ML-r2SCAN predicts that the Hf2Si/GaN (0001) interface has a γ_int of -1.29 J/m2.
ML-r2SCAN gives the YB2/ZnO (0001) interface a γ_int of -4.87 J/m2.
ML-r2SCAN predicts that the WN/Si (111) interface has a γ_int of -1.69 J/m2.
ML-r2SCAN gives the YZn12/GaN (000-1) interface a γ_int of 1.26 J/m2.
ML-r2SCAN predicts that the CuZn/AlN (10-10) interface has a γ_int of 2.08 J/m2.
ML-r2SCAN gives the RhO2/InGaP2 (001) interface a γ_int of -3.17 J/m2.
ML-r2SCAN predicts that HfW2 on GaN(000-1) has a γ_int of -0.71 J/m2.
ML-r2SCAN gives the Be5Au/InP (100) interface a γ_int of 0.75 J/m2.
ML-r2SCAN gives the Ti2AlC/Si (100) interface, with Mg segregated at the interface a γ_int of 0.12 J/m2.
ML-r2SCAN predicts that the Nb3Ga/O-terminated diamond (100) interface has a γ_int of -4.18 J/m2.
ML-r2SCAN predicts that the VPt/Ge (110) interface has a γ_int of 0.68 J/m2.
ML-r2SCAN predicts that the TaPt3/H-terminated diamond (100) interface has a γ_int of 2.25 J/m2.
ML-r2SCAN gives CaSi2 on AlSb(001) a γ_int of -0.15 J/m2.
ML-r2SCAN predicts that the CoGa3/BeTe (001) interface has a γ_int of 0.77 J/m2.
ML-r2SCAN predicts that Ti3Pt5 on Si(110), with segregated Y has a γ_int of -0.14 J/m2.
ML-r2SCAN predicts that MoN on AlGaAs2(001) has a γ_int of -2.70 J/m2.
ML-r2SCAN predicts that the Ti3Ir/Si (100) interface, with Pt segregated at the interface has a γ_int of -0.21 J/m2.
ML-r2SCAN gives the MoIr3/Cd2SeTe (110) interface a γ_int of 1.64 J/m2.
ML-r2SCAN predicts that the Mg2Y/Ge (110) interface has a γ_int of -1.15 J/m2.
ML-r2SCAN gives the TiAl/GaSb (110) interface a γ_int of 0.72 J/m2.
ML-r2SCAN gives the PdSn4/InGaAs2 (110) interface a γ_int of 0.54 J/m2.
ML-r2SCAN predicts that TaAl3 on Cd2SeTe(110) has a γ_int of 1.22 J/m2.
ML-r2SCAN predicts that the V3B2/InAlAs2 (001) interface has a γ_int of 1.47 J/m2.
ML-r2SCAN gives the ZrRu2/CdS (000-1) interface a γ_int of -0.32 J/m2.